Surrogate-model predictions

- disilicon dinitride oxide [Cmc21], O-Mo pair (O_N–Mo_Si): estimated HSE pairing energy (positive means attraction) for neutral pair from neutral constituents 2.06 eV
- zinc-blende cadmium telluride [F-43m], N-Sn pair (N_i–Sn_Cd): surrogate HSE pairing energy (positive means attraction) for EF at midgap 1.11 eV
- corundum (alumina), vacancy-Te pair (Va_O–Te_O): ML-predicted HSE pairing energy (positive means attraction) for EF at the CBM 1.9 eV
- 4H-SiC [P63mc], vanadium (V, which isn't a vacancy) on Si's site next to interstitial Cl: surrogate HSE pairing energy (positive means attraction) for vanadium_Si^0 + Cl_i^+1 → (vanadium_Si-Cl_i)^+1 1.09 eV